Crystal  Symmetry  System  Method  Remark  Result
LiN$_{2}$O$_{6}$Rb  P$\bar{4}$2$_{1}$m, No. 113  -  ML-r²SCAN  -  estimated energy gap 4.10 eV
BCo$_{6}$Ge$_{2}$  Amm2, No. 38  -  ML-r²SCAN  -  unscreened plasma frequency 2.16 eV
CsFeF3  Cmmm  -  ML-HSE  -  electronic dielectric constant 2.46
La3AlSe6  Cmc21  -  ML-r2SCAN+rVV10  -  electron band mass 1.09 mₑ
B$_{6}$HfO$_{18}$Pd$_{7}$  R$\bar{3}$, No. 148  -  ML-r²SCAN  -  heat of formation -1.72 eV per atom
KTaO$_{3}$/NaSbO$_{3}$ heterostructure (substrate: LaAlO$_{3}$(001))  -  -  an ML model of a dielectric-dependent hybrid + spin-orbit coupling  this method failed a lab check  valence-band edge of KTaO$_{3}$ above that of NaSbO$_{3}$ 0.79 eV
amorphous germanium tellurium lanthanum silicon oxide (Ge$_{0.45}$Te$_{0.3}$La$_{0.16}$Si$_{0.09}$O$_{1.92}$)  -  -  ML-r2SCAN+rVV10  a learned potential made the glass  density (d) 4.84 g/cm^3
Ba3CaCuNi4F18  P1  -  ML-HSE  -  electronic dielectric constant 2.36
Mn3Sc2Si  Immm  -  ML-r²SCAN  -  bulk modulus B 75 GPa
Li$_{2}$Pd  Fd$\bar{3}$m, No. 227  (111) face  ML-RPBE  -  RPBE-calculated carbon adsorption energy ΔE_C* 3.41 eV
KNa2Mg13P3O23  P3m1  -  ML-r²SCAN  -  static k value 8.6
bilayer NiSeO3  -  -  ML-r2SCAN+rVV10  this method failed a lab check  work of adhesion 0.344 J/m^2